Surrogate-model predictions for known or invented materials

ML-r²SCAN gives Lu₁₄TiTl₂Co₇O₃₁ in P2₁/c (300 K) a lattice thermal conductivity (kL) of 2.51 W/mK.
ML-r²SCAN predicts that RbZn₂AuO₂ in Pnma (300 K) has a lattice thermal conductivity (kL) of 1.35 W/mK.
ML-r²SCAN predicts that SnO2(N2O4) in Pmmn (at 300 K) has a lattice thermal conductivity (kL) of 1.47 W/mK.
ML-r2SCAN+rVV10 predicts that Ca3SbN in Pm-3m (at 300 K) has a lattice thermal conductivity (kL) of 6.7 W/mK.
ML-r2SCAN+rVV10 gives BeGe2As2 in P42mc (at 300 K) a lattice thermal conductivity (kL) of 32.4 W/mK.
ML-r2SCAN+rVV10 predicts that SrGa₂Te₂Se₂ in Cccm (300 K) has a lattice thermal conductivity (kL) of 1.53 W/mK.
ML-r²SCAN gives TbOCl in P4/nmm (300 K) a lattice thermal conductivity (kL) of 5.3 W/mK.
ML-r²SCAN predicts that Na₈Ta₂Nb₃As₃O₂₄ in P2₁ (300 K) has a lattice thermal conductivity (kL) of 1.50 W/mK.
ML-r2SCAN+U predicts that ZnNiTiO₄ in Imma (300 K) has a lattice thermal conductivity (kL) of 10.3 W/mK.
ML-r2SCAN+U gives BiTi2FeO6 in R3 (at 300 K) a lattice thermal conductivity (kL) of 3.18 W/mK.
ML-r²SCAN gives TiTa(AsO₄)₃ in R3c (300 K) a lattice thermal conductivity (kL) of 1.38 W/mK.
ML-r²SCAN gives ZrTiGe₆O₁₆ in P3₂21 (300 K) a lattice thermal conductivity (kL) of 2.88 W/mK.
ML-r2SCAN+rVV10 gives Cs₂ZrAs₂S₆ in P3̄ (300 K) a lattice thermal conductivity (kL) of 0.90 W/mK.
ML-r2SCAN+U gives BaNi₂(PO₄)₂ in P1̄ (300 K) a lattice thermal conductivity (kL) of 2.77 W/mK.
ML-r²SCAN predicts that Gd₂O₂S in P3̄m1 (300 K) has a lattice thermal conductivity (kL) of 14.1 W/mK.
ML-r²SCAN predicts that Al15GaP2O29 in C2/c (at 300 K) has a lattice thermal conductivity (kL) of 14.0 W/mK.
ML-r²SCAN gives Y2LuGa3Bi2O12 in C2 (at 300 K) a lattice thermal conductivity (kL) of 1.93 W/mK.
ML-r²SCAN predicts that BaAs₂S₆ in P3̄1m (300 K) has a lattice thermal conductivity (kL) of 2.29 W/mK.
ML-r²SCAN predicts that HgBe₃S₄ in Pmn2₁ (300 K) has a lattice thermal conductivity (kL) of 6.4 W/mK.
ML-r²SCAN gives Ba₂InO₃H in P4/nmm (300 K) a lattice thermal conductivity (kL) of 2.50 W/mK.
ML-r²SCAN gives Ba₂Nd(BO₃)₂Cl in P2₁/m (300 K) a lattice thermal conductivity (kL) of 1.11 W/mK.
ML-r2SCAN+U predicts that LuTi3Sn2As4O16 in P-1 (at 300 K) has a lattice thermal conductivity (kL) of 2.09 W/mK.
ML-r²SCAN gives C11H13CrNO5S in P-1 (at 300 K) a lattice thermal conductivity (kL) of 1.42 W/mK.
ML-r²SCAN gives C₁₂H₉NO₄S₂ in P1̄ (300 K) a lattice thermal conductivity (kL) of 1.62 W/mK.
ML-r2SCAN+U gives Sm₂CuNi₉SeO₁₄ in P1̄ (300 K) a lattice thermal conductivity (kL) of 3.30 W/mK.
ML-r2SCAN+U gives FeTi₂O₅ in C2/c (300 K) a lattice thermal conductivity (kL) of 6.1 W/mK.
ML-r2SCAN+U predicts that Bi₂NiHfO₆ in P2₁/c (300 K) has a lattice thermal conductivity (kL) of 1.70 W/mK.
ML-r2SCAN+rVV10 gives BeSnSbAs in Cc (300 K) a lattice thermal conductivity (kL) of 20.4 W/mK.
ML-r²SCAN predicts that Dy₃WO₆(GaO₃) in P6₃ (300 K) has a lattice thermal conductivity (kL) of 2.63 W/mK.
ML-r2SCAN+rVV10 predicts that Ba3Mg2Te4 in C2/m (at 300 K) has a lattice thermal conductivity (kL) of 1.87 W/mK.
ML-r²SCAN gives Sr₃N₂ in C2/m (300 K) a lattice thermal conductivity (kL) of 1.71 W/mK.
ML-r2SCAN+rVV10 gives AgZnAlTe₃ in Cm (300 K) a lattice thermal conductivity (kL) of 3.01 W/mK.